These notes report only estimates from a machine-learned model of what the named methods would give, not calculations or measurements. Some random noise has been added.

For the binding energy (energy released when two neutral defects form a neutral pair) of a pair of adjacent defects in SiGe comprising one Hf atom in place of a host Si atom and W at a site normally held by Si, surrogate HSE06 yields about 0.6 eV.
Modelling a pair of adjacent defects in Si comprising Na substituting for Si and the S_Si substitutional defect with surrogate HSE06, one finds that the pair binding energy (neutral charge states, negative if unbound) is about 3.15 eV.
The surrogate HSE06 functional places the binding energy of the added interstitial for interstitial Mn added to the Sn3V complex in Si (remark: all defects neutral) at 2.0 eV.
Within the surrogate HSE06 approximation, the neutral binding energy (referenced to the two isolated neutral defects, positive if pairing is favoured) for Ni substituting for Ge adjacent to substitutional O on the Ge site in germanium takes the value 1.3 eV.
The table lists the surrogate HSE06 pair binding strength (energy by which the neutral pair lies below its separate neutral constituents) for SiGe, ordered as zinc blende (the real alloy is random) with C on the Si sublattice sitting right next to the Ca_Si substitutional defect as 0.5 eV.
The neutral complex binding energy obtained with surrogate HSE06 for Pt at an interstitial site in the first coordination shell of Cd at a site normally held by Ge in SiGe is about 1.6 eV.
The surrogate HSE06 functional places the total binding energy (neutral cluster relative to all its separate neutral parts, positive if bound) for a monovacancy with one Si and one As substituted in its first shell in germanium at 1.52 eV.
For a defect pair in SiGe, ordered as zinc blende (the real alloy is random) with Cr at an interstitial site next to one Bi atom in place of a host Si atom (remark: all defects neutral), the defect-defect binding energy at the surrogate HSE06 level of theory is 0.0 eV.
At the surrogate HSE06 level, the pairing energy (isolated neutral defects minus neutral pair, positive if bound) for a defect pair in germanium with the vanadium interstitial next to one Mn atom in place of a host Ge atom is 3.1 eV.
Surrogate HSE06 | one Fe atom in place of a host Ge atom directly beside Cu substituting for Ge in Ge (Fd-3m) | complex binding energy (sum of the two neutral formation energies minus that of the neutral pair) | -0.14 eV
